Rough figures, taken from calculations and perturbed at random

## monoclinic HfO2, scandium at a hafnium site beside aluminum substituting for hafnium
approximate HSE06 results
remark: the host may rearrange around Al_Hf–Sc_Hf(0)
charge-conserving binding energy for Al_Hf(0) + Sc_Hf(0) → Al_Hf–Sc_Hf(0): 1.91 eV

## Ge-I, C atom occupying a Ge site next to a Sb atom occupying a Ge site
approximate HSE06 results
binding energy associated with C_Ge(0) + Sb_Ge(+1) → C_Ge–Sb_Ge(+1): 0.13 eV

## cubic BAs, C on the As sublattice and the B vacancy side by side
approximate HSE06 results
complex binding energy for total charge -3: -0.29 eV

## monoclinic ZrO2 in P21/c, complex of Ge on the Zr sublattice and a vacant Zr site at nearest-neighbour separation
approximate HSE06 results
remark: the host may rearrange around Ge_Zr–v_Zr(-2); the host may rearrange around v_Zr(-2); v_Zr can rearrange into a lower defect
pair binding energy (Ge_Zr(0) + v_Zr(-2) → Ge_Zr–v_Zr(-2)): 1.05 eV

## tetragonal SrTiO3, substitutional Fe on the Ti site with the O vacancy as its nearest neighbour
approximate HSE06 results
remark: sensitive to the host's soft mode; the perfect host can distort, which the reference lacks
binding energy (positive if they attract) (between neutral defects): 3.45 eV

## zinc-blende AlAs in F-43m, Be on the Al sublattice next to a single Al vacancy
approximate HSE06 results
remark: Be_Al–v_Al can rearrange into a lower defect; v_Al can rearrange into a lower defect
binding energy (positive if they attract) (Fermi level at mid-gap): 0.09 eV

## 2H-WS2, vacancy of S next to a vacancy of W
approximate HSE06 results
charge-neutral pair binding energy: 2.13 eV

## diamond (C), Al on C's site next to a vacancy of C
approximate HSE06 results
fixed-charge binding energy (q = -1): 6.68 eV